Within ML-r2SCAN, Co4MgLa3 (P4/mmm) is found to have a longitudinal sound speed of 3.58 km/s. Within ML-r2SCAN+rVV10, BPSb (R-3m) is found to have a longitudinal sound speed of 4.74 km/s. Within ML-r2SCAN, Cr2MoSn (Cmcm) is found to have a longitudinal sound speed of 5.08 km/s. Cd2Na (P6/mmm) was studied in ML-r2SCAN, where its longitudinal sound speed equals 3.01 km/s. Within ML-r2SCAN, Ru4WAu3 (R-3m) is found to have a longitudinal sound speed of 4.56 km/s. Mo3LiS3 (P63/m) was studied in ML-r2SCAN, where its longitudinal sound speed equals 4.39 km/s. UCsSbO6 (P21/c) was studied in ML-r2SCAN, where its longitudinal sound speed equals 3.89 km/s. Within ML-r2SCAN, Ga23BeRu8 (C2/m) is found to have a longitudinal sound speed of 5.19 km/s. Within ML-r2SCAN+U, ZnNiF4 (Cmmm) is found to have a longitudinal sound speed of 5.95 km/s. Within ML-r2SCAN, VAl3MnSc2Si2 (P-62m) is found to have a longitudinal sound speed of 7.56 km/s. Within ML-r2SCAN, Nb8Zr7Ca14NaBa2O48 (Fm-3m) is found to have a longitudinal sound speed of 7.56 km/s. ordered Ti0.5Zr0.5V3 (Amm2) was studied in ML-r2SCAN, where its longitudinal sound speed equals 5.18 km/s. Nb5Pd4Zn (P4/mmm) was studied in ML-r2SCAN, where its longitudinal sound speed equals 5.45 km/s. Within ML-r2SCAN, Ba6CP2 (C2/m) is found to have a longitudinal sound speed of 2.41 km/s. ordered H3In0.5Al0.5 (Pm-3) was studied in ML-r2SCAN, where its longitudinal sound speed equals 4.51 km/s. Within ML-r2SCAN, Ag2Cu2Ga3Y (P-4) is found to have a longitudinal sound speed of 4.28 km/s. Cu3NiU2 (Pmm2) was studied in ML-r2SCAN, where its longitudinal sound speed equals 3.69 km/s. Within ML-r2SCAN, Ga2Au2CaSc (P-3m1) is found to have a longitudinal sound speed of 3.99 km/s. C6H4TaN6O8Zn2 (I-42m) was studied in ML-r2SCAN+rVV10, where its longitudinal sound speed equals 3.71 km/s. Within ML-r2SCAN+U, NiV10O15 (Cmce) is found to have a longitudinal sound speed of 7.89 km/s. Ni4Co3ZnF16 (I41md) was studied in ML-r2SCAN+U, where its longitudinal sound speed equals 5.97 km/s. Within ML-r2SCAN, RaTiSb2O8 (C2/m) is found to have a longitudinal sound speed of 4.76 km/s. GaMgEuH4 (P213) was studied in ML-r2SCAN, where its longitudinal sound speed equals 4.18 km/s. Sc3InAl3Si2 (P-62m) was studied in ML-r2SCAN, where its longitudinal sound speed equals 6.40 km/s. Within ML-r2SCAN, Sn9AgV36La2As7C3 (Pmmm) is found to have a longitudinal sound speed of 5.74 km/s. Within ML-r2SCAN, AuTh2Ni2 (P-3) is found to have a longitudinal sound speed of 3.39 km/s. MnAs2S4 (C2/m) was studied in ML-r2SCAN+rVV10, where its longitudinal sound speed equals 3.55 km/s. GaCa3NaO6 (R-3c) was studied in ML-r2SCAN, where its longitudinal sound speed equals 7.09 km/s. Within ML-r2SCAN, NiTaSn (Fmmm) is found to have a longitudinal sound speed of 4.67 km/s. CoNi3MoAs6 (F-43m) was studied in ML-r2SCAN, where its longitudinal sound speed equals 5.30 km/s. LaRh3Ge2 (P6/mmm) was studied in ML-r2SCAN, where its longitudinal sound speed equals 5.46 km/s. Sn3Rh4La2Ca (Fm-3m) was studied in ML-r2SCAN, where its longitudinal sound speed equals 4.05 km/s.